Approximate values: calculated results with some random noise added.

The table lists the approximate HSE06 association energy (energy cost of separating the pair) for neutral pair from neutral constituents for a sulfur dopant on an oxygen site paired with a tin dopant on a gallium site (S_{O}–Sn_{Ga}) in monoclinic Ga2O3 as -0.14 eV.
Modelling diffusion of interstitial tungsten in O1 Sn1 (P4/nmm, tetragonal, +2 charge state, unpaired electrons: 2) (remark: The search reached its limit of time before it had tried every likely hop, so a lower path is likelier than usual; r2SCAN's barrier changed by +0.36 eV from the smaller supercell to the larger, so it may not be converged in the cell's size; If the spin changes on the way, to 0 unpaired electrons, the barrier in r2SCAN could be as low as 2.15 eV; If the spin changes on the way, to 0 unpaired electrons, the barrier in HSE06 could be as low as 2.08 eV) with approximate r2SCAN, one finds that the Em in the (0 0 1) plane is 2.35 eV.
Using approximate r2SCAN+rVV10 with HSE06 band edges, we find that the band offset VBM(Li2CN2) − VBM(BaTiO3) for I4/mmm Li2CN2(101) on P4mm BaTiO3(110) is 0.75 eV.
We consider Ga for Si in plane 2 (site 1, with 2 Ge and 2 Si as neighbours) at a contact of amorphous Ti0.33(Si,Ge)0.67 on Si0.5Ge0.5, sample 2, for which the approximate r2SCAN (VASP, relaxed, force limit: 0.01) ΦBn shift is about 0.23 eV.
For a CdSe/Cd0.5625Mg0.4375S0.25Se0.75 heterostructure, strained to ZnTe (001), the approximate HSE06+SOC band offset CBM(Cd0.5625Mg0.4375S0.25Se0.75) − CBM(CdSe) is 0.4 eV.
For diffusion of interstitial cobalt in Hf1 O4 Zr1 (Pc, ordered ferroelectric, neutral, unpaired electrons: 1), the Em in the (0 1 0) plane (upper bound) expected from approximate r2SCAN is 2.24 eV.
According to approximate r2SCAN, the relative energy when substituting for Si in the 5th Si atomic layer (main interface site = 0) for Sb substituting for Ge or Si at the Si0.5Ge0.5/Si(110) heterointerface (1.19×10¹⁴/cm²) (remark: the alloy is an ordered stand-in) equals about -0.03 eV.
The approximate HSE06 result for the association energy (energy cost of separating the pair) for neutral pair from neutral constituents of N on O's site next to Sn on In's site in InGaZnO4 (P2/m, an ordered alloy) is about 1.5 eV.
For Mg on B's site next to a vacancy of B in h-BN (P63/mmc) (remark: Mg_B–v_B(-1) has rearranged away from the named sites; Mg_B–v_B(-2) may not be converged; Mg_B–v_B can rearrange into a lower defect), the ε(-/2-) − Ev expected from approximate PBE0 is about 3.5 eV.
The minimum energy found with respect to the nearest pair for charge 0 and defect–defect distance 3.75 Å for Sr on Zr's site next to a vacancy of O in monoclinic ZrO2 (P21/c), according to approximate r2SCAN, is 1.17 eV.
[approximate HSE06] The association energy (energy cost of separating the pair) for (Al_{Sn}–In_{Sn})× from Al_{Sn}× + In_{Sn}× for an aluminum dopant on a tin site paired with an indium dopant on a tin site (Al_{Sn}–In_{Sn}) in rutile SnO2 (P42/mnm) is about 0.63 eV.
For the ε(0/-) − Ev for a strontium dopant on a hafnium site paired with an yttrium dopant on a zirconium site (Sr_{Hf}–Y_{Zr}) in Hf1 O4 Zr1 (Pc, chemically ordered alloy) (remark: the host may rearrange around Sr_Hf–Y_Zr(0)), the approximate PBE0 value is 0.7 eV.
